According to ML-r²SCAN, largely disordered MoZr on amorphous HfO2 (remark: a learned potential made the glass) has an unrelaxed work of separation of 3.69 J m-2.

According to ML-HSE06 on a learned potential's paths, Gd vacancy (Vac_Gd) diffusion in B4Gd10S27Zn2 in P2_1/c, monoclinic (ion charge: 2, path: the easiest) has a migration energy of 1.67 eV.

According to ML-r²SCAN, the β-Ga2O3 (100)/ErPt2 interface has a γ_int of -1.65 J m-2.

At the ML-r²SCAN level, HfNO3Ta in P2_1, monoclinic (remark: without LO-TO splitting) shows an ω_max(Γ) of 843 cm⁻¹.

According to ML-r²SCAN, the Mo3O2S4 (010) surface in Cm, monoclinic has an ionization energy of 5.11 eV.

At the ML-r²SCAN level, Al9Zn6CoCu2Ag2 in C2 shows a formation energy from the elements of -0.10 eV atom⁻¹.

At the ML-r2SCAN+rVV10 level, AlN (10-10)/Co2MnSi (110), coincidence cell 2 (remark: this method failed a lab check) shows a work of separation of 2.31 J m-2.

At the ML-r²SCAN level, the In3O4 (023) surface in Cmcm, orthorhombic shows a WF of 4.08 eV.

At the ML-r²SCAN level, a neutral Sc vacancy in ScPd3Ru4Rh12 in Pm-3m (Sc-rich) shows a defect formation energy of 4.61 eV.

According to ML-r²SCAN, CsUCl5 in C2/c has a formation energy from the elements of -2.25 eV atom⁻¹.

According to ML-r2SCAN+rVV10 with HSE06 band edges, a H interstitial defect in AsBi2S2 in C2/m, monoclinic (remark: further charges may be stable) has a (+1/0) thermodynamic transition level above the valence band edge of 0.62 eV.

At the ML-r2SCAN+rVV10 level, a Cu3Au (111) coating on NaCl (001) (remark: this method failed a lab check) shows a work of separation of 0.40 J m-2.

At the ML-r2SCAN with HSE06 band edges level, Au on the Sr site in Ba3O7Sr4 in Immm, orthorhombic (under the most favorable growth conditions for the defect) (remark: further charges may be stable) shows a defect formation enthalpy with the Fermi energy at midgap of 1.44 eV.

At the ML-r2SCAN with HSE06 band edges level, K on the Ba site in barium zirconium borate (BaZr(BO3)2) in R-3c, rhombohedral (remark: further charges may be stable) shows a (0/-1) thermodynamic transition level above the valence band edge of 1.07 eV.

According to ML-r2SCAN+rVV10, the Ga3La4Pt (110) surface in P2_13, cubic has a WF of 2.83 eV.

According to ML-r²SCAN, the (100) surface plane of magnesium hafnate (MgHfO3) in Pnma, orthorhombic (from the bulk band edges) has an ionization energy of 7.17 eV.

According to ML-r²SCAN, a neutral O vacancy defect in BiLaO2S in P3m1, trigonal (at the O-rich extreme) has a defect formation energy of 4.41 eV.

According to ML-r²SCAN, the Fe6Ru2TiY12Zn (001) surface in Cmm2, orthorhombic has a WF of 3.10 eV.

At the ML-HSE06 + SOC level, InAs/InAlP (In fraction 0.875), (110) orientation, at the in-plane lattice constant of GaSb (remark: this method failed a lab check) shows a conduction band lineup (In0.875Al0.125P measured from InAs) of 0.37 eV.

At the ML-r²SCAN level, Mo3S4Sb in P-1, triclinic shows an unscreened plasma frequency of 1.99 eV.

According to ML-r²SCAN, the (112) surface plane of dimanganese arsenide (Mn2As) in Pnma, orthorhombic has a surface energy of 0.88 J m-2.

According to ML-r²SCAN, LiScSe3Zn in Cmcm, orthorhombic has a shear modulus of 23.1 GPa.

According to ML-r²SCAN, the Nb2O4Si (100) surface in Fd-3m, cubic has a r2SCAN Ead(CH3) of -0.12 eV.

At the ML-r2SCAN+D3 level, amorphous Ge23As10Te67 (remark: a learned potential made the glass) shows a formation energy of 0.08 eV atom⁻¹.

According to ML-r²SCAN, the InP (001)/Mo3Os interface has a γ_int of 0.75 J m-2.

At the ML-r²SCAN level, AlGa3In3Pd6ThZn6 in Pmmn, orthorhombic shows an estimated bandgap of 0.00 eV.

According to ML-HSE06 + SOC, In0.75Al0.25As0.875Sb0.125/InAsSb (Sb fraction 0.0625), (001) orientation, at the in-plane lattice constant of GaSb (remark: this method failed a lab check) has a valence band lineup (In0.75Al0.25As0.875Sb0.125 measured from InAs0.9375Sb0.0625) of -0.02 eV.

According to ML-r²SCAN, Mn2N3Zn in Immm, orthorhombic has a shear modulus of 107 GPa.

At the ML-r²SCAN level, the Al2O15Si3Sn3 (100) surface in Pnna, orthorhombic shows a surface energy of 1.23 J m-2.

According to ML-r²SCAN, largely disordered Ta3Ni on amorphous ZrO2 (remark: a learned potential made the glass) has an unrelaxed work of separation of 3.93 J m-2.

According to ML-r2SCAN+rVV10, CsSe3S3 in P1 has a compression modulus of 11.7 GPa.

According to ML-r2SCAN+rVV10, Fe3Te2 in Fdd2, orthorhombic has an unscreened plasma frequency of 1.67 eV.